Surrogate-model predictions

At the estimated r2SCAN level, the B_Hf-V_Hf pair with charge -5 in HfO2 (polar orthorhombic) shows a migration energy of 1.83 eV.

At the surrogate r2SCAN level, the 0 state of Zr_Zn + V_Zn complex in zinc-blende ZnS shows a migration barrier of 1.65 eV.

According to ML-r2SCAN, Al-site As with an adjacent Al vacancy with charge -1 in θ-Al2O3 has a migration barrier of 3.1 eV.

At the ML-predicted r2SCAN level, interstitially diffusing Cu with charge +2 in SiC (space group P63mc) (4H) shows a migration barrier of 1.78 eV.

At the ML-predicted r2SCAN level, Fe migration by the vacancy mechanism in ZrO2 (space group P21/c) (monoclinic, on Zr's site, paired with a vacancy of Zr, charge -3) shows a rate-limiting migration barrier of 2.76 eV.